Compound; Theory; Grain-boundary segregation free energy ΔG_seg [eV]
S in Ni at 450 K; ML-r²SCAN; -1.27
Ni alloyed with Hg (T = 800 K); ML-r²SCAN; -0.79
Ta alloyed with Cd (T = 400 K); ML-r²SCAN; -0.44
Mo alloyed with Re (T = 550 K); ML-r²SCAN; -0.32